Estimated by a model fitted to DFT

[ML-r²SCAN+rVV10] Pt(111)/AlPO4(10−12) stack (remark: this method failed a lab check: a work of adhesion's change between two substrates): separation work = 0.7 J/m²
[ML-r²SCAN+rVV10] LaCu2(10-10) grown on CsBr(110) (remark: this method failed a lab check: work of separation): ideal work of separation (W_sep) = 0.5 J/m²
[ML-r²SCAN+rVV10] VH2(110) grown on CuSe2(010): ideal work of separation (W_sep) = 1.5 J/m²
[ML-r²SCAN+rVV10] La2O2S(01-11) grown on Sr2ZnN2(001): ideal work of separation (W_sep) = 0.9 J/m²
[ML-r²SCAN+rVV10] Ni2Si(100) grown on NiSi2(110): ideal work of separation (W_sep) = 3.1 J/m²
[ML-r²SCAN+rVV10] TaO2(100) grown on K2SO4(100) (remark: this method failed a lab check: work of separation): ideal work of separation (W_sep) = 0.6 J/m²
[ML-r²SCAN+rVV10] Sr2PdO3(001) grown on InF3(10-14): ideal work of separation (W_sep) = 1.3 J/m²
[ML-r²SCAN+rVV10] WN(0001) grown on AlInN2(010) [wurtzite (10-10)] (remark: this method failed a lab check: work of separation): ideal work of separation (W_sep) = 3.9 J/m²